Estimates, from a fitted model

ML-estimated band gap [electronvolts]
Pr$_8$SnBeSe$_6$N$_6$ is 1.8
Tl$_2$Co$_3$Se$_4$ [C2/c] is 0.9
Na$_3$Nb$_3$Sb$_4$As$_6$O$_{24}$ is 3.0
HfSnSe$_4$ is 1.0
Tl$_3$VTe$_3$P$_2$S$_6$ is 1.3
MgSiGe2 is 0.70
Nd1.4Eu0.6O3 is 3.8
Cs$_2$Rb$_2$SiTeO$_7$ is 4.1